Machine-learning estimates, not calculations

The Fe_Hf-Zr_Hf pair in monoclinic HfO2 (space group P21/c) was studied in surrogate HSE06, where its energy released by the reaction Fe_Hf(-1) + Zr_Hf(0) → Fe_Hf–Zr_Hf(-1) equals 0 eV.
Within estimated HSE06, a nearest-neighbor pair of a nickel atom at an interstitial site and a fluorine interstitial in 4H-SiC (space group P63mc) is found to have a pair binding energy (F_i(+1) + Ni_i(0) → F_i–Ni_i(+1)) of 1.22 eV.
The nearest-neighbour configuration of substitutional Na on the Ga site and Ge at a site normally held by Ga in wurtzite GaN was studied in surrogate HSE06, where its complex binding energy with E_F at mid-gap equals 1.02 eV.
The B-on-Zr substitution and a single B atom replacing Zr on neighbouring sites in Hf0.5Zr0.5O2 in hafnia's polar orthorhombic form, with Hf and Zr in alternate (001) planes was studied in ML-predicted HSE06, where its pair binding energy at total charge -4 equals 0.67 eV.
As on Zr's site next to F on O's site in monoclinic ZrO2 was studied in ML-estimated HSE06, where its fixed-charge binding energy for As_Zr(+1) + F_O(+1) → As_Zr–F_O(+2) equals 0.04 eV.